Properties predicted by machine learning for real and hypothetical materials:

crystal, space group, system, theory, result
GeS2, R-3m, -, ML-HSE, below-bandgap Fresnel reflectance 0.201
dibarium magnesium disilicate, P-421m, "neutral vacant Ba site (Va_{Ba}), barium-rich environment", ML-r²SCAN, change in net magnetic moment 1.58 Bohr magnetons
La6SbSe5, C2/m, -, ML-r2SCAN+rVV10, energy of the lowest plasmon mode 9.0 eV
MgRh6Sn4 intermetallic, P-6m2, -, ML-r²SCAN, ρ0 × λ 21.9 ×10⁻¹⁶ Ω m²
CaGeIn, P-62m, -, ML-r²SCAN, reflectivity for light of wavelength 550 nm 58.0 %
ScMgZn intermetallic, C2/m, -, ML-r²SCAN, interband contribution to ε2 at 5 eV 7.06
copper vanadium telluride, P-43m, -, ML-r²SCAN, vib. free energy (100 K) 20.9 meV per atom
ordered Rb0.5Na0.5AlO2, P1, -, ML-r²SCAN, valence band DOS mass 9.7 m₀
Al8PAs7, F-43m, -, ML-r²SCAN, longitudinal piezoelectric d constant maximised over direction 0.7 pC/N
Sr2BeO6H6, P21/c, -, ML-r2SCAN+U, Debye temperature (ΘD) 487 K
Zr3MnRu2 intermetallic, P4/mmm, -, ML-r²SCAN, elastic tensor component C12 74 GPa
vanadium tin antimonide VSnSb, P4/nmm, -, ML-r²SCAN, Pugh's ratio B/G 1.41